lithium indium hydride (Li3InH4) (No. 63)
functional: ML-r2SCAN+SOC
conduction spin splitting coefficient α: 0.0000 eV Å

Ba2GaInS5 (C2/m)
functional: ML-r2SCAN+SOC
conduction spin splitting coefficient α: 0.0000 eV Å

Ge2 I6 Sr1 (No. 12)
functional: ML-r2SCAN+SOC
conduction spin splitting coefficient α: 0.0000 eV Å

thorium oxide (ThO2) (No. 62)
functional: ML-r2SCAN+SOC
conduction spin splitting coefficient α: 0.0000 eV Å

ordered Hg0.5Mg0.5O (No. 166)
functional: ML-r2SCAN+SOC
conduction spin splitting coefficient α: 0.0000 eV Å

AlBO3 (I-4m2)
functional: ML-r2SCAN+SOC
conduction spin splitting coefficient α: 0.0031 eV Å

rubidium thallium indium chloride (RbTl2InCl6) (No. 148)
functional: ML-r2SCAN+SOC
conduction spin splitting coefficient α: 0.0000 eV Å

Be1 Sb4 Si2 Zn1 (No. 82)
functional: ML-r2SCAN+SOC
conduction spin splitting coefficient α: 0.1956 eV Å

CsPrS2 (P63/mmc)
functional: ML-r2SCAN+SOC
conduction spin splitting coefficient α: 0.0000 eV Å

In2GeBr6 (P63mc)
functional: ML-r2SCAN+SOC
conduction spin splitting coefficient α: 0.1005 eV Å

SrSbO2I (Pna21)
functional: ML-r2SCAN+SOC
conduction spin splitting coefficient α: 0.1995 eV Å

Cl4 F2 K2 Sn1 (No. 38)
functional: ML-r2SCAN+SOC
conduction spin splitting coefficient α: 0.0654 eV Å

Gd2 O4 Rb3 S2 Tb1 (No. 2)
functional: ML-r2SCAN+SOC
conduction spin splitting coefficient α: 0.0000 eV Å

Mg4 N12 Te1 V6 (No. 217)
functional: ML-r2SCAN+SOC
conduction spin splitting coefficient α: 0.0552 eV Å

K2Mg3ZnHgS6 (C2/c)
functional: ML-r2SCAN+SOC
conduction spin splitting coefficient α: 0.0000 eV Å

Ba11Sr6TaGe6N21 (P1)
functional: ML-r2SCAN+SOC
conduction spin splitting coefficient α: 0.0574 eV Å

thallium scandium bismuth selenide (Tl2ScBiSe4) (No. 10)
functional: ML-r2SCAN+SOC
conduction spin splitting coefficient α: 0.0000 eV Å

C28H34SrSb6O10 (P-1)
functional: ML-r2SCAN+SOC
conduction spin splitting coefficient α: 0.0000 eV Å

C10H18N2O7 (No. 7)
functional: ML-r2SCAN+SOC
conduction spin splitting coefficient α: 0.0174 eV Å

Al2 C3 Ge1 Mg1 (No. 62)
functional: ML-r2SCAN+SOC
conduction spin splitting coefficient α: 0.0000 eV Å

cesium sodium silver fluoride (CsNa2Ag2F5) (No. 225)
functional: ML-r2SCAN+SOC
conduction spin splitting coefficient α: 0.0000 eV Å

C17H18BrNO (No. 2)
functional: ML-r2SCAN+SOC
conduction spin splitting coefficient α: 0.0000 eV Å

C14H10N2O4PtS4 (P-1)
functional: ML-r2SCAN+SOC
conduction spin splitting coefficient α: 0.0000 eV Å

ordered Ba1.875Ca0.125TeO5 (No. 1)
functional: ML-r2SCAN+SOC
conduction spin splitting coefficient α: 0.0656 eV Å